Machine-learning estimates, not calculations

## ZrB12(111) on a Mg4Nb2O9(0001) substrate
surrogate r2SCAN+rVV10 results
remark: this method failed a lab check: work of separation
work of separation: 1.1 J/m²

## V3S(110) on a Ti3InN(100) substrate
surrogate r2SCAN+rVV10 results
work of separation: 3.3 J/m²